* Mn6LaGe6 (Immm): ML-r2SCAN crystallographic density Dx 7.27 g/cm3
* yttrium tritelluride (YTe3) (P21/m): ML-r2SCAN+D4 crystallographic density Dx 6.04 g/cm3
* Ba5Ge2Te2 (Cmce): ML-r2SCAN+rVV10 E_ZPE 15.9 meV/atom
* PrMg2(111) [Fd-3m] on CuGaSe2(110) [I-42d]: ML-r2SCAN+rVV10 with HSE06 band edges (remark: this method failed a lab check; 4f levels left out) hole injection barrier 1.10 eV
* SnRaGe3O9 (P-6c2): ML-r2SCAN elastic modulus c12 75 GPa
* Na3Cd3Si3SbO13 (P-1), at 300 K: ML-r2SCAN lattice thermal conductivity (kL) 1.79 W m⁻¹ K⁻¹
* KBa3Sr2Al9Pt11 (R3m): ML-r2SCAN interband imaginary permittivity ε″ at 0.75 eV 44.5
* Rh4ZnSc3 (R-3m): ML-r2SCAN CIELAB lightness L* 74.1
* GaSb(111)A [F-43m] on top of HfS2(0001) [P-3m1]: ML-r2SCAN+rVV10 with HSE06 band edges electron barrier from HfS2 into GaSb 0.46 eV
* BiY3Sb4F24 (F-43m): ML-r2SCAN crystallographic density Dx 4.17 g/cm3
* τ-Co23B6: ML-r2SCAN reflectance at the local minimum of the reflection spectrum 53.6 %
* InZrPd2 (Pmmn): ML-r2SCAN spectral reflectance R(λ) at 633 nm 49.0 %
* TiAu2La (R-3m): ML-r2SCAN RMS Fermi velocity 3.29 ×10⁵ m/s
* RuPdNi4Y2 (F-43m): ML-r2SCAN lowest plasmon frequency 10.4 eV
* La2Ge4Mo9Ir3 (Pmmn): ML-r2SCAN density of states at the Fermi level 0.532 per eV per atom
* Pt7IrCo4 (P-3m1): ML-r2SCAN −ε1/ε2 at 633 nm 0.74